Surrogate-model predictions

* HfO2 (P21/c), migration of interstitial P, monoclinic, charge +3: estimated HSE06 long-range migration barrier 2.61 eV
* h-BN (P63/mmc), interstitial F next to interstitial F: ML-predicted HSE06 (remark: shallow levels aren't counted) thermodynamic charge transition level (0/-2) from the valence band 3.19 eV
* rhombohedral LaAlO3, one Si atom in place of a host La atom in the first coordination shell of a single As atom replacing Al: ML-predicted HSE06 binding energy associated with As_Al(-2) + Si_La(-1) → As_Al–Si_La(-3) 0.99 eV
* crystalline InGaZnO4, with Ga and Zn ordered in rows, Zn on Ga's site next to interstitial N: estimated HSE06 complex binding energy with E_F at the conduction band's bottom -0.4 eV
* fluorite CeO2, Zn-on-Ce substitution paired with Zn at a site normally held by Ce at nearest-neighbour distance: estimated HSE06 binding energy in the neutral charge state 1.25 eV
* ZnSe (F-43m), Fe migration by the interstitial mechanism, zinc-blende, charge +1: ML-predicted r2SCAN migration barrier 0.46 eV
* zinc-blende AlAs (F-43m), vacancy left by a missing Al atom next to substitutional As on the Al site: estimated HSE06 binding energy (positive if they attract) (between neutral defects) 1.76 eV
* Hf0.5Zr0.5O2 in hafnia's polar orthorhombic form, with Hf and Zr in alternate (001) planes, Al replacing a Zr atom next to a Mg_Zr substitution: ML-HSE06 equilibrium binding energy at the host's own trapped hole's level 1.18 eV
* Al2O3, Lu on the Al site paired with a Al vacancy, q = -3, θ-phase: estimated r2SCAN migration barrier 2.78 eV
* bixbyite Sc2O3, S_O-W_Sc complex: ML-estimated HSE06 (remark: shallow levels aren't counted) +5/+3 thermodynamic level (from VBM) 1.09 eV
* wurtzite AlN, manganese interstitial beside silicon on the nitrogen site: ML-estimated HSE06 (remark: shallow levels aren't counted) depth of the +4/+3 level below the CBM 5.12 eV
* La2O3, Br on interstitial sites in the +3 charge state, hexagonal: ML-r2SCAN migration enthalpy 1.63 eV